# ML estimates (not simulated directly)

ML-r2SCAN on a learned potential's paths run on monoclinic Bi2O5P [#15], migration of the oxygen vacancy, ion charge: -2, path: the easiest finished: diffusion barrier = 0.46 eV
ML-HSE run on tetragonal potassium sodium oxide KNaO [#139] finished: heat of formation = -1.12 eV/atom
ML-r²SCAN run on NiB4S6(SH)2 [P21], (10-2) surface finished: ionization potential (IP) = 5.73 eV
ML-r2SCAN+rVV10 with HSE06 band edges run on Nb4AlC3(0001)/Mg4Nb2O9(0001) (remark: this method failed a lab check) finished: Schottky barrier Φn = 0.76 eV
ML-HSE run on BN [P63/mmc], Sb on B's site (remark: further charges may be stable) finished: (+/0) defect level above the top of the valence band = 1.83 eV
ML-r²SCAN run on hexagonal intermetallic Mg3Pt [#185] finished: G-modulus = 26.3 GPa
ML-r2SCAN+rVV10 run on amorphous Ti92Y8 oxide (remark: a learned potential made the glass) finished: modulus of elasticity = 125 GPa
ML-r2SCAN+rVV10 run on triclinic thallium hafnium sulfide Tl4HfS4 [#2] finished: electron band mass = 0.71 m₀
ML-PBEsol+SOC run on monoclinic Ni4Ga3PoGe3 [#4] finished: intrinsic resistivity at 300 K = 34.4 uOhm cm
ML-r²SCAN run on triclinic Gd3C7N12Cl [#2] finished: electron band mass = 14.1 m₀
ML-HSE run on orthorhombic Sr2OCl2 [#72] finished: predicted band gap = 5.02 eV
ML-HSE run on monoclinic SiTeS [#12] finished: predicted band gap = 1.96 eV
ML-r2SCAN+rVV10 run on melt-quenched amorphous Ge38Te32In16Se14 (remark: a learned potential made the glass) finished: modulus of elasticity = 33.7 GPa
ML-HSE run on triclinic SrCr2Se4O12 [#2], substitutional iodine impurity at the oxygen site (remark: further charges may be stable) finished: acceptor ionization energy (0/−) = 2.93 eV
ML-r2SCAN+rVV10 run on Ba2ZnSnSe5 [Cmc21] finished: valence-band hole effective mass = 1.13 m₀
ML-r²SCAN run on monoclinic Ti4ON [#14] finished: predicted band gap = 0.00 eV
ML-r2SCAN+rVV10 with HSE06 band edges run on BaMoO3(110)/Si2N2O(100) (remark: this method failed a lab check) finished: Schottky barrier Φn = 3.64 eV
ML-r²SCAN run on Mg11Zn24GeO36 [Fmm2], (010) surface finished: E_surf = 1.05 J m-2
ML-r²SCAN run on hexagonal lanthanum silicide La3Si2 [#194] finished: heat of formation = -0.66 eV/atom
an ML model of a dielectric-dependent hybrid+SOC run on KTaO3/KSb0.5Nb0.5O3 heterojunction, coherently strained to (001)-oriented Ba0.5Ca0.5Hf0.5Ti0.5O3 (remark: this method failed a lab check) finished: valence band offset of KTaO3 with respect to KNb0.5Sb0.5O3 = 0.22 eV
ML-r2SCAN+rVV10 run on ZnGaGeSb3 [Cm] finished: G-modulus = 31.7 GPa
ML-r²SCAN run on ZnTe(110)/Hf3Rh5 interface finished: interface energy = 0.93 J m-2
ML-r2SCAN+rVV10 run on Fm-3m KI(100) on P-4m2 InGaP2(112) [zincblende (110)] (remark: this method failed a lab check) finished: work of separation per unit area = 0.24 J m-2
ML-r²SCAN run on tetragonal sodium tetrathiostannate [#114] finished: optical dielectric constant = 3.78
ML-r2SCAN+U run on monoclinic lithium manganese oxide Li2Mn5O10 [#7] finished: predicted band gap = 1.03 eV
ML-HSE06+SOC run on Sn0.03125Si0.96875/Ge0.5Si0.5 heterojunction, coherently strained to (001)-oriented Si0.25Ge0.75 (remark: this method failed a lab check) finished: valence band offset of Si0.96875Sn0.03125 with respect to Si0.5Ge0.5 = -0.20 eV
ML-r2SCAN+rVV10 with HSE06 band edges run on TiC(100)/MgRh2O4(111), coincidence cell 3 (remark: this method failed a lab check) finished: Schottky barrier Φn = 1.52 eV
ML-r²SCAN run on hexagonal manganese cobalt germanide Mn2Co3Ge [#194], one manganese and one cobalt atom with their lattice sites swapped, charge: 0 finished: formation energy of a pair of neighbouring anti-site defects = 0.49 eV
an ML model of a dielectric-dependent hybrid+SOC run on SrHf0.5Ti0.5O3/BiLuO3 on SrTiO3(001) (remark: this method failed a lab check) finished: conduction band offset of BiLuO3 with respect to SrHf0.5Ti0.5O3 = 0.15 eV
ML-r²SCAN run on WGe2 on β-Ga2O3(-201) finished: interface energy = 1.52 J m-2
ML-r2SCAN with HSE06's shift run on melt-quenched amorphous Ge53Se31Sb16 (remark: a learned potential made the glass; this method failed a lab check) finished: predicted Tauc-plot optical bandgap = 0.43 eV
ML-r²SCAN run on trigonal RuPdMo4Fe2Nb5(10-11) [#164] finished: E_surf = 2.76 J m-2